Estimates, from a fitted model

For each compound: ML-estimated static dielectric constant; ML-estimated Debye temperature θ_D [kelvin]
Ba0.64Cu0.36Fe2O4, 15.9 400
Ca$_{0.11}$Ba$_{0.89}$MnO$_3$, 31.8 420
Mn0.25Zn0.75O, 8.7 390
RbSm$_2$Ag$_3$O$_5$, 12.2 250
monoclinic SrBaLaPO$_6$ (Pc), 16.3 380
Co$_2$Hg$_2$H$_2$Se$_2$O$_{11}$, 9.1 260
Ta$_2$CoCl$_{12}$, 5.6 160
CsScTa$_2$O$_7$, 29.6 340
PbPt0.36Ti0.64O3, 160 280
LiHo$_4$VNiO$_{10}$, 16.6 430
SmLaO$_3$, 28.1 390
RbLiMoO$_4$, 5.9 250
CdRb(ReO4)3, 6.1 200
ScZrTaO$_6$, 31.4 550
Ba$_3$Ta$_2$CuO$_9$, 26.9 370
EuTiNbO6, 33.8 470
NiMnF$_6$, 5.4 410
B3NdNi4O10, 9.7 570
PbSn$_{0.6}$Ti$_{0.4}$O$_3$, 690 310
Zr$_{0.08}$Ti$_{0.92}$PbO$_3$, 118 310
CaMo0.78W0.22O4, 10.5 380
rhombohedral TiMn$_{0.25}$Zn$_{0.75}$O$_3$ (R-3), 26.4 540
SrGeSeO6 (P312), 9.3 460
Sr$_3$Al$_2$MoO$_9$, 24.4 570
LiCl$_{0.85}$F$_{0.15}$, 11.0 440
rhombohedral Ba$_3$EuNb$_3$O$_{12}$ (R-3), 35.1 390
YH0.7F2.3, 9.8 430
YTiNbO$_6$, 25.2 520
YbNdO$_3$, 23.2 390
SiAg$_6$SeO$_8$, 10.0 250
CuMnO$_6$Tm$_2$, 17.3 420
KAgAl2As2O9, 6.9 340